Surrogate-model predictions

Formula & Symmetry & System & Functional & Result \\
\hline
Si-I & - & vacancy of Si next to interstitial Na & ML-predicted HSE06 & binding energy at E_F = mid-gap 0.87 eV \\
cubic BN & - & complex of the Fe_i defect and a single B vacancy at nearest-neighbour separation & estimated HSE06 & binding energy of the complex formed via v_B(0) + Fe_i(+2) → v_B–Fe_i(+2) 3.31 eV \\
ferroelectric orthorhombic HfO2 & - & O vacancy directly beside an extra Mn atom between lattice sites & ML-estimated HSE06 & defect-pair binding energy for v_O(-2) + Mn_i(-3) → v_O–Mn_i(-5) 0.71 eV \\
zinc-blende GaAs & - & nearest-neighbor pair of a lithium interstitial and a Na_Ga substitution & ML-estimated HSE06 & binding energy (positive if they attract) (Na_Ga(-2) + Li_i(+1) → Na_Ga–Li_i(-1)) 0.83 eV \\
theta-Al2O3 & - & substitutional F on the O sublattice paired with Sr in place of one Al atom & ML-estimated HSE06 & binding energy (positive if they attract) (Fermi level at the conduction band's bottom) 0.92 eV \\
zinc-blende GaP & F-43m & Cl_P-In_Ga complex & ML-predicted HSE06 & binding energy (positive if they attract) (Cl_P(0) + In_Ga(0) → Cl_P–In_Ga(0)) 0.43 eV \\
wurtzite GaN & - & Fe_Ga-Hf_Ga complex & ML-HSE06 & binding energy, neutral complex from neutral partners 1.14 eV \\
zinc-blende InP & - & Y on In's site next to a vacancy of P & surrogate HSE06 & binding energy for Y_In(0) + v_P(-1) → Y_In–v_P(-1) 0.31 eV \\
rhombohedral LaAlO3 & - & Cl_O-Y_La complex & ML-estimated HSE06 & binding energy for E_F pinned at the valence band's top 0.12 eV \\
cuprite Cu2O & - & 1NN complex of F on the O sublattice with one Y atom in place of a host Cu atom & surrogate HSE06 & complex binding energy for total charge 0 1.19 eV \\
germanium & - & In_Ge-Si_Ge complex & ML-estimated HSE06 & binding energy, neutral complex from neutral partners 0 eV \\
4H-SiC & - & Ni on Si's site next to Re on Si's site & surrogate HSE06 & binding energy for all-neutral constituents 1.72 eV \\
hexagonal La2O3 & P-3m1 & complex of a vacant La site and a C_i interstitial & ML-predicted HSE06 & binding energy associated with v_La(-3) + C_i(0) → v_La–C_i(-3) 1.25 eV \\
rutile SnO2 & - & C occupying one O site paired with Ga substituting for Sn at nearest-neighbour distance & ML-estimated HSE06 & complex binding energy with E_F at mid-gap 3.2 eV \\
α-quartz SiO2 & P3221 & one Mg atom in place of a host Si atom paired with an extra Cu atom between lattice sites at nearest-neighbour distance & ML-estimated HSE06 & charge-conserving binding energy for Mg_Si(0) + Cu_i(+2) → Mg_Si–Cu_i(+2) 1.98 eV \\
wurtzite AlN & - & nearest-neighbor pair of Ge at an Al site and substitutional Cl on the N sublattice & ML-estimated HSE06 & equilibrium binding energy at the valence band's top -1.44 eV \\